Properties predicted by machine learning for possibly hypothetical materials (not simulated directly).

Task: estimate the ML-r²SCAN+rVV10 result for amorphous Hf44Si32Zr24 oxide (remark: a learned potential made the glass).
Answer: E-modulus 112 GPa

Task: estimate the ML-r²SCAN+rVV10 result for melt-quenched amorphous silicon-carbon-hydrogen (66 at.% Si, 6 at.% C and 28 at.% H, density 2.246 g/cm³) (remark: a learned potential made the glass).
Answer: E-modulus 97 GPa

Q: What does ML-DFT-r2SCAN give for melt-quenched amorphous Al0.76N0.24 (remark: a learned potential made the glass; the modulus is about 15% above a fully relaxed glass's)?
A: The E-modulus is 127 GPa.

Q: What does ML-r²SCAN+rVV10 give for amorphous Zn50In24As21Hf5 oxide (remark: a learned potential made the glass)?
A: The E-modulus is 92 GPa.